hexagonal nickel antimonide (10-10)/rhombohedral gallium fluoride (0001) interface / ML-r2SCAN+rVV10 with HSE06 band edges (remark: this method failed a lab check) / electron barrier 2.18 eV
hexagonal cobalt (0001)/tetragonal InGaP2 (100) [zincblende (110)] interface / ML-r2SCAN+rVV10 with HSE06 band edges (remark: this method failed a lab check) / electron barrier 0.62 eV
hexagonal chromium antimonide (0001)/cubic gallium antimonide (110) interface / ML-r2SCAN+rVV10 with HSE06 band edges (remark: this method failed a lab check) / electron barrier 0.62 eV
I4/mmm TiH2(101) on I4/mmm Pr2O2Te(103), fit 2 / ML-r2SCAN+rVV10 with HSE06 band edges (remark: this method failed a lab check; 4f levels left out) / electron barrier 0.84 eV